Machine-learning estimates, not calculations

Calculations on Pm-3m LaSn3(110) on Fm-3m Pb(111) with ML-r2SCAN+rVV10 yield a work of separation per unit area of 1.06 J/m^2.